# Neural-network predictions

When Rb5AgRh4I18 (P3m1) is calculated with ML-r²SCAN, the predicted band gap is 0.90 eV.
We ran ML-r²SCAN on Cu6Zn3Ga (P21/m) and found that its plasma frequency is 7.92 eV.
We ran ML-r²SCAN on zinc indate (Cmmm, no. 65) (at 300 K) and found that its isotopically pure lattice thermal conductivity is 11.3 W/(m K).
We ran ML-r²SCAN on Ir3Rh3Ca2B4 (P2/m, no. 10) and found that its bulk modulus is 215 GPa.
When an amorphous SiO2/HfO2 gate stack with 75% P–25% Ca oxide dipole layer is calculated with ML-r²SCAN (remark: a learned potential made the glass; this method failed a lab check; the HfO2 is largely crystalline), the threshold shift is -0.546 V.
When Al2YErO6 (Pmc21, no. 26) is calculated with ML-r²SCAN, the hole mass is 3.16 m_e.
We ran ML-HSE06 + spin-orbit coupling on the Ge0.90625Si0.09375–GaAs heterointerface on Ge0.9Sn0.1(001) (remark: this method failed a lab check) and found that its hole barrier from the first layer into the second is 0.47 eV.
We ran an ML model of a dielectric-dependent hybrid + spin-orbit coupling on the β-Ga0.5Al1.5O3–β-Ga1.25Al0.75O3 heterointerface on β-Ga2O3(001) (remark: this method failed a lab check) and found that its hole barrier from the first layer into the second is -0.22 eV.
We ran ML-r²SCAN on ZrTb2O4Se (P4/mmm, no. 123) and found that its electronic permittivity by r2SCAN is 5.50.
We ran ML-B3LYP on La3NbO7 (C2221) and found that its static permittivity is 33.2.
We ran ML-HSE on Mo2Nb2Ba3O12 (Pn-3m, no. 224) and found that its energy of formation is -2.71 eV per atom.
We ran ML-HSE06 + spin-orbit coupling on the InP0.8125As0.1875–In0.3125Al0.625Ga0.0625As0.375Sb0.625 heterointerface on In0.81Al0.19As(001) (remark: this method failed a lab check) and found that its hole barrier from the first layer into the second is -0.55 eV.
We ran ML-r²SCAN on the crystalline OsCu/HfO2 interface (remark: a learned potential made the glass; this method failed a lab check) and found that its effective work function is 4.55 eV.
We ran ML-r²SCAN+rVV10 on the (20-1) surface of Ga7Sb14O3 (C2/m) and found that its work function is 4.87 eV.
When Ta5Zr (011) (P-1, no. 2) is calculated with ML-GGA-PBEsol, the work function is 3.80 eV.
We ran ML-r²SCAN+rVV10 on monoclinic fergusonite-type holmium orthoniobate (10-1) and found that its surface energy is 1.42 J/m².